Approximate values from a learned model.

ML-r²SCAN run on Fe4Ga9 [I-43m] finished: lead of parallel spins over the best other order = -20 meV per magnetic atom
ML-r²SCAN run on Ga3Zn2In [P4/mmm] finished: resistivity times mean free path along best axis = 7.0 ×10⁻¹⁶ Ω m²
ML-r²SCAN run on Pt4CdGe [P4/mmm] finished: states at Fermi level with spin-orbit coupling = 0.327 per eV per atom
ML-r2SCAN+rVV10 run on Ba7Mg5Bi4Se19 [R-3m] finished: cohesive energy = 3.95 eV/atom
ML-HSE run on NaAlNiH6 [F-43m] finished: predicted least direct gap = 2.29 eV
ML-r2SCAN+rVV10 run on K2Sn2S5 [C2/c] finished: elastic constant (C11) = 53 GPa
ML-r²SCAN run on Cd3MnTe4 [Pmm2] finished: lead of parallel spins over the best other order = -22 meV per magnetic atom
ML-r²SCAN run on TiZnMg2 [P4/mmm] finished: elastic constant (C12) = 30 GPa
ML-r2SCAN+U run on Cu2Mn3Ge(VO4)6 [P1] finished: Poisson ratio = 0.324
ML-r2SCAN shifted to the HSE06 gap + spin-orbit coupling run on ZnGa2Te4 [I-4] finished: refractive index at 589 nm (along c) = 3.55
ML-r2SCAN+U run on NaMnAsO4 [Pnma] finished: elastic constant (C44) = 38.5 GPa
ML-r²SCAN run on Ga4SnO7 [Pmn21] finished: isochoric specific heat at 298 K = 0.442 J/(g K)
ML-r²SCAN run on Ti3Cu4Ge2 [P-62m] finished: lowest plasmon = 16.6 eV
ML-r2SCAN+rVV10 run on In2AsPS8 [I4/mcm], temperature: 300 K finished: lattice thermal conductivity = 0.87 W/(m K)
ML-r²SCAN run on KPaP2O8 [P-3m1] finished: electron mass (in the ab plane) = 11.6 m_e
ML-r²SCAN run on Na12B3N7 [P1], temperature: 300 K finished: lattice thermal conductivity (c) = 1.61 W/(m K)
ML-r²SCAN run on VPt2Al4 [R-3m] finished: size of the spin polarisation at Fermi level = 2.6 %
ML-r²SCAN run on Al7Ni7Ag10 [Fm-3m] finished: vibrational free energy (600 K) = -157 meV/atom
ML-r²SCAN run on CoZr31N32 [Pm-3m] finished: magnetisation = 0.011 T
ML-HSE run on Ra2ZnN2 [Ibam] finished: predicted least direct gap with spin-orbit coupling = 1.20 eV
ML-r2SCAN+rVV10 with HSE06 band edges run on orthorhombic RbO(011)/cubic PbSe(111) finished: conduction offset (film less substrate) = 2.48 eV
ML-r²SCAN run on Ca8AlGa8P16Pt7 [I4mm] finished: elastic constant (C66) = 38.7 GPa
ML-r2SCAN + spin-orbit coupling run on Tl10O3I4 [I4/mmm] finished: conduction spin splitting coefficient α = 0.0000 eV Å
ML-r2SCAN+rVV10 and r2SCAN run on ScTlSnF6 [P3m1] finished: mean longitudinal polar phonon = 35.2 meV